Properties predicted by machine learning for real and hypothetical materials.

Formula & Space group & Theory & m_h* (ab plane) [m_e] \\
\hline
tetragonal potassium vanadium hydride K3VH8 & I-42m & ML-DFT-r2SCAN & 21 \\
tetragonal ordered Al2Sn0.125Si0.875Se & I-4 & ML-DFT-r2SCAN & 1.0 \\
tetragonal Rb3O(BiO2) & I4cm & ML-DFT-r2SCAN & 9 \\
tetragonal Mg2GaPN4 & I-4 & ML-DFT-r2SCAN & 1.6 \\
tetragonal AlTiSbO6 & P42nm & ML-r2SCAN+U & 1.6 \\
tetragonal SbGa2Te4 & P4/nnc & ML-r2SCAN+rVV10 & 0.4 \\
tetragonal Na2Zn8PdO4F14 & I4/mmm & ML-DFT-r2SCAN & 2.3 \\
tetragonal Ba2Ag2NiO2S2 & I4/mmm & ML-DFT-r2SCAN & 0.7 \\
LiSrLuF6 & P-31c & ML-DFT-r2SCAN & 22 \\
hexagonal CsAs4O6Br & P6/mmm & ML-r2SCAN+rVV10 & 1.0 \\
rhombohedral ordered K0.5Na0.5PbCl3 & R3 & ML-r2SCAN+rVV10 & 1.0 \\
rhombohedral barium rhodium oxide Ba3Rh2O9 & R-3c & ML-DFT-r2SCAN & 6 \\